Estimates, from a fitted model

For each compound: ML-estimated highest zone-centre phonon frequency [cm⁻¹]; ML-estimated bulk modulus B [GPa]; ML-estimated Young's modulus [GPa]; ML-estimated melting point [K]; ML-estimated Debye temperature [kelvins]
Bi3W(ClO2)3 781, 52, 71, 1000, 220
RbNb0.95Ta0.05Ge3O9 995, 64, 90, 1500, 380
GeS3Te2Y2 373, 47.5, 59, 1400, 240
Gd2MnFeO6 647, 169, 180, 2000, 430
Cd3In2NiSe7 243, 44.0, 46, 1200, 180
CsCo11O16 706, 160, 160, 1600, 450
Yb2Hf2O7 751, 187, 250, 2600, 450
Ta2Zn4O9 811, 152, 150, 1700, 390
tetragonal Zr0.9094Te0.101Hf0.0097Si0.9709P0.0073O4 (space group I4_1/a, tetragonal) 920, 231, 270, 1900, 660
CaZr(CO3)3 1576, 78, 90, 1300, 460
Ba2CdWSe6 291, 39.7, 47, 1300, 180
Nb2N2F3 823, 95, 150, 1400, 410
CeIr2O6 717, 215, 180, 1800, 360
monoclinic BeHN0.9O0.1 (space group P2_1/c, monoclinic) 3254, 40.4, 90, 970, 690
Co3Bi2S2 379, 81, 80, 1100, 220
Li2NdFe2SbP2 415, 66, 100, 1400, 330